Machine-learning estimates, not calculations

estimated HSE06 run on β-Si3N4, complex of P at a site normally held by N and a single Sb atom replacing Si at nearest-neighbour separation finished: association energy for P_N(-2) + Sb_Si(-1) → P_N–Sb_Si(-3) = 1.19 eV
surrogate HSE06 run on rock-salt MgO, H interstitial and Sb occupying one Mg site side by side finished: binding energy (positive if they attract) (Sb_Mg(0) + H_i(-1) → Sb_Mg–H_i(-1)) = 1.03 eV
surrogate r2SCAN run on Y2O3 (space group Ia-3), Si migration by the vacancy mechanism, bixbyite, on O's site, paired with a vacancy of O, charge +2 finished: hopping barrier for long-range diffusion = 2.1 eV
ML-estimated HSE06 run on monoclinic HfO2, I on O's site next to interstitial Li finished: binding energy (positive if they attract) (I_O(-1) + Li_i(-1) → I_O–Li_i(-2)) = 0.51 eV